Ca1 O4 Y2 (C2/m) by ML-r²SCANh => static dielectric constant 16
Al1 N1 O8 Sc3 W1 Zn1 (R3m) by ML-r2SCAN meta-GGA => estimated band gap 0.6 eV
In5 Sn4 Sr2 (C2/m) by ML-r2SCAN meta-GGA => plasma frequency 4.0 eV
As4 Hg7 I6 Sn1 (P2₁3) by ML-r²SCAN+rVV10 => formation energy -0.2 eV/atom
C₉H₁₀EuN₃O₉ (P1̄), N on the Eu site by ML-r²SCAN with HSE06 band edges (remark: further charges may be stable) => transition level above valence band (0/-1) 2.0 eV
Ru (elemental ruthenium) (Fd3̄m), dilute Ta impurity by ML-r2SCAN meta-GGA => heat of solution from its element -1.0 eV
Rh(111)/monolayer ZrS₃ junction by ML-r²SCAN+rVV10 with HSE06 band edges (remark: this method failed a lab check) => electron barrier 0.3 eV
amorphous Si81Y19 oxynitride with 27% N by ML-r²SCAN with HSE06's shift (remark: a learned potential made the glass; this method failed a lab check) => estimated Tauc gap 5.2 eV